Surrogate-model predictions

* cubic scandium sesquioxide (#206), scandium-site germanium next to fluorine in an interstitial position: estimated HSE06 hybrid DFT binding energy (positive if they attract) (Ge_Sc(-1) + F_i(-1) → Ge_Sc–F_i(-2)) 0.05 eV
* 4H-carborundum, carbon-site arsenic next to silicon-site barium: surrogate HSE06 hybrid DFT binding energy (positive if they attract) (Fermi level at the valence band's top) 0.03 eV
* 2H-tungsten(IV) selenide (#194), tungsten-site rhenium next to tungsten-site rhenium: ML-estimated HSE06 hybrid DFT binding energy (positive if they attract) (Re_W(0) + Re_W(+1) → Re_W–Re_W(+1)) 0.12 eV
* hafnium(IV) silicate (#141), hafnium–silicon divacancy: ML-HSE06 hybrid DFT binding energy (positive if they attract) (v_Hf(-4) + v_Si(0) → v_Hf–v_Si(-4)) 1.13 eV
* beta-trisilicon tetranitride (#176), silicon-site boron next to silicon-site gallium: ML-estimated HSE06 hybrid DFT binding energy (positive if they attract) (Fermi level at the conduction band's bottom) -0.53 eV
* HfZrO4 (Pc), Cu on Zr's site next to Zn on Hf's site, an ordered alloy: surrogate HSE06 hybrid DFT binding energy (positive if they attract) (Cu_Zr(-1) + Zn_Hf(0) → Cu_Zr–Zn_Hf(-1)) 1.11 eV
* wurtzite beryllium monoxide, beryllium-site iron next to beryllium-site molybdenum: ML-estimated HSE06 hybrid DFT binding energy (positive if they attract) (Fe_Be(+1) + Mo_Be(+2) → Fe_Be–Mo_Be(+3)) -1.49 eV
* β-gallium sesquioxide (#12), gallium-site boron next to a vacant oxygen site: ML-HSE06 hybrid DFT binding energy (positive if they attract) (between neutral defects) 0.08 eV
* diamond (carbon), substitutional silicon impurity next to nitrogen in an interstitial position: surrogate HSE06 hybrid DFT binding energy (positive if they attract) (Fermi level at the conduction band's bottom) 0.51 eV
* low quartz (silicon(IV) oxide), silicon-site beryllium next to oxygen-site carbon: ML-HSE06 hybrid DFT binding energy (positive if they attract) (between neutral defects) 5.38 eV
* indium monophosphide, phosphorus-site gallium next to oxygen in an interstitial position: estimated HSE06 hybrid DFT binding energy (positive if they attract) (Fermi level at mid-gap) 0.44 eV
* α-quartz germanium(IV) oxide, germanium-site yttrium next to carbon in an interstitial position: ML-HSE06 hybrid DFT binding energy (positive if they attract) (Y_Ge(+1) + C_i(+2) → Y_Ge–C_i(+3)) 0.54 eV
* zircon-type ZrSiO$_4$, silicon-site boron next to silicon-site manganese: ML-HSE06 hybrid DFT binding energy (positive if they attract) (B_Si(-1) + Mn_Si(+1) → B_Si–Mn_Si(0)) 0.64 eV
* diamond-cubic Ge (Fd-3m), Au on Ge's site next to interstitial H: ML-estimated HSE06 hybrid DFT binding energy (positive if they attract) (Au_Ge(-2) + H_i(+1) → Au_Ge–H_i(-1)) 1.29 eV
* monoclinic zirconium(IV) oxide, oxygen-site carbon next to zirconium-site indium: ML-HSE06 hybrid DFT binding energy (positive if they attract) (between neutral defects) 3.12 eV
* indium gallium zinc oxide (#10), zinc-site titanium next to indium-site tungsten, an ordered alloy: ML-predicted HSE06 hybrid DFT binding energy (positive if they attract) (Ti_Zn(+2) + W_In(+1) → Ti_Zn–W_In(+3)) -0.48 eV
* hexagonal boron nitride, vacant boron site next to fluorine in an interstitial position: ML-HSE06 hybrid DFT binding energy (positive if they attract) (v_B(0) + F_i(-1) → v_B–F_i(-1)) 3.28 eV
* diamond cubic Si (Fd-3m), Pd on Si's site next to interstitial Na: surrogate HSE06 hybrid DFT binding energy (positive if they attract) (Pd_Si(-1) + Na_i(+1) + e⁻ → Pd_Si–Na_i(-1)) 0.78 eV
* rutile titanium(IV) oxide (#136), titanium-site iron next to titanium-site tin: ML-estimated HSE06 hybrid DFT binding energy (positive if they attract) (Fe_Ti(+1) + Sn_Ti(0) + h⁺ → Fe_Ti–Sn_Ti(+2)) 0.07 eV
* zinc-blende ZnS (#216), zinc-site niobium next to beryllium in an interstitial position: ML-predicted HSE06 hybrid DFT binding energy (positive if they attract) (Nb_Zn(0) + Be_i(0) → Nb_Zn–Be_i(0)) 0.68 eV
* zinc-blende GaAs (F-43m), interstitial C next to interstitial Mn: ML-estimated HSE06 hybrid DFT binding energy (positive if they attract) (between neutral defects) 1.29 eV
* zinc monoxide, zinc-site barium next to manganese in an interstitial position: estimated HSE06 hybrid DFT binding energy (positive if they attract) (between neutral defects) 0.04 eV
* monoclinic HfO2 (P21/c), vacancy of Hf next to interstitial Be: surrogate HSE06 hybrid DFT binding energy (positive if they attract) (v_Hf(-4) + Be_i(+2) → v_Hf–Be_i(-2)) 4.56 eV
* cadmium(II) telluride, cadmium-site copper next to cadmium-site sodium: ML-estimated HSE06 hybrid DFT binding energy (positive if they attract) (Cu_Cd(-1) + Na_Cd(-1) → Cu_Cd–Na_Cd(-2)) -0.25 eV
* tetragonal rutile tin(IV) oxide, tin-site boron next to tin-site germanium: ML-estimated HSE06 hybrid DFT binding energy (positive if they attract) (B_Sn(0) + Ge_Sn(0) → B_Sn–Ge_Sn(0)) 0.31 eV
* wurtzite AlN (P63mc), Ag on Al's site next to Ti on Al's site: ML-estimated HSE06 hybrid DFT binding energy (positive if they attract) (between neutral defects) 3.16 eV
* wurtzite GaN (P63mc), Al on Ga's site next to interstitial vanadium (V, which isn't a vacancy): estimated HSE06 hybrid DFT binding energy (positive if they attract) (Al_Ga(0) + vanadium_i(+2) → Al_Ga–vanadium_i(+2)) 0.02 eV
* magnesium monoxide, potassium in an interstitial position next to sodium in an interstitial position: surrogate HSE06 hybrid DFT binding energy (positive if they attract) (K_i(+1) + Na_i(+1) + 2 e⁻ → K_i–Na_i(0)) -0.09 eV
* disilicon dinitride oxide (#36), oxygen-site phosphorus next to oxygen-site sulfur: estimated HSE06 hybrid DFT binding energy (positive if they attract) (P_O(+1) + S_O(+1) → P_O–S_O(+2)) 0.75 eV
* α-aluminum(III) oxide (#167), aluminum-site iron next to vanadium in an interstitial position: ML-estimated HSE06 hybrid DFT binding energy (positive if they attract) (Fe_Al(0) + vanadium_i(+3) → Fe_Al–vanadium_i(+3)) 0.17 eV
* ZnTe (F-43m), P on Te's site next to interstitial Na: ML-predicted HSE06 hybrid DFT binding energy (positive if they attract) (Fermi level at the conduction band's bottom) 0.49 eV
* 2H-MoS2 (P63/mmc), Ca on Mo's site next to Ta on Mo's site: estimated HSE06 hybrid DFT binding energy (positive if they attract) (Ca_Mo(-1) + Ta_Mo(-1) → Ca_Mo–Ta_Mo(-2)) -0.27 eV